| Formula | Space group | Case | Functional | Result |
|---|---|---|---|---|
| orthorhombic Co3Ni4GeS9 | Immm, orthorhombic | - | ML-r2SCAN+rVV10 | reflectance (dip in reflectance) 40 % |
| tetragonal Ca2NiGe2 | P4/mbm, tetragonal | - | ML-r2SCAN meta-GGA | reflectance (dip in reflectance) 42 % |
| La4RhPt3 | Pmm2 | - | ML-r2SCAN meta-GGA | reflectance (633 nm) 49 % |
| K2HfSi6O15 | P21 | - | ML-r2SCAN meta-GGA | elastic constant (C13) 23 GPa |
| rhombohedral lithium scandate | R-3m, rhombohedral | - | ML-r2SCAN meta-GGA | Young's modulus 179 GPa |
| monoclinic Fe2Cu4Sn4P | Pm, monoclinic | - | ML-r2SCAN meta-GGA | permittivity at 633 nm (ε2) 29 |
| AgMgAlF6 | P-31c | - | ML-r2SCAN meta-GGA | elastic constant (C44) 20 GPa |
| monoclinic K2NaTbCuH7 | Pc, monoclinic | - | ML-r2SCAN shifted to the HSE06 gap | onset of direct absorption at 1 per μm 3.2 eV |
| orthorhombic Ta2InTe3Se | Imm2, orthorhombic | - | ML-r2SCAN+rVV10 | cohesive energy with spin-orbit coupling 4.4 eV/atom |
| BaCaGa2H10 | P4/m | at 300 K | ML-r2SCAN meta-GGA | frequency below which heat is carried (90%) 108 cm-1 |
| tetragonal MgAl5Ga8 | I-4, tetragonal | - | ML-r2SCAN meta-GGA | resistivity times mean free path 17 ×10⁻¹⁶ Ω m² |
| sinoite (disilicon dinitride oxide) | - | C at an interstitial site | ML-r2SCAN, against HSE06's band edges | defect's deepest level, from the nearer band edge 2.5 eV |